Estimates, from a fitted model

For each compound: ML-estimated Debye temperature [K]; ML-estimated formation enthalpy [eV/at.]; ML-estimated bulk modulus [gigapascals]; ML-estimated Young modulus [GPa]
MnAsPt = 195, -0.46, 111, 75
KCdPb = 137, -0.20, 20.9, 24.8
Mg6Ru7Ga16 = 326, -0.38, 119, 146
V2.96Ta0.04Ge = 461, -0.36, 171, 181
Na3Tb2Fe3Sb3P2 = 247, -0.67, 48.5, 72
ScTi2S = 435, -1.08, 108, 162
CaAgAs3O9 = 368, -1.66, 78, 87
Gd3Ir = 163, -0.54, 57, 57
TiSbRu = 298, -0.54, 143, 133
Fe0.72Ga0.28 = 374, -0.14, 140, 155
Ag2CEr2Ge3Ti2 = 319, -0.64, 111, 152
Bi3PdRh (Cmmm) = 149, -0.24, 69, 59
H2Ti2Sb2O = 239, -0.94, 51, 67
Sr2.41Ni2Sn0.59 = 194, -0.25, 34.1, 40.4
Sr5Zr4Te13 = 191, -1.42, 41.6, 51
Hf3In = 248, -0.24, 108, 146
Ca2FeCuO4 = 451, -2.31, 118, 142
NbGe = 417, -0.48, 171, 234
Y0.7P0.3Si3Ni = 515, -0.56, 128, 200
Ca2CuTe0.16W0.84O6 = 434, -2.46, 140, 167
Ba0.01Ca0.99HfO3 = 517, -3.72, 164, 237
La5AgSn3 = 180, -0.74, 51, 65
EuSi3As = 337, -0.53, 66, 108
Ba5Ga4N5 = 251, -0.72, 54, 71
CeCoPt5 = 261, -0.59, 188, 208
Mg2In = 230, -0.13, 42.0, 36.5
YGaNi2 = 313, -0.54, 103, 125
LuCo2In (Fm-3m) = 292, -0.34, 115, 139
TaFeSn = 319, -0.08, 147, 182
Li2Ti2Sb2O = 252, -1.27, 65, 83
RbReO2F4 = 168, -2.26, 15.4, 21.9
InCuP2 = 283, -0.21, 82, 81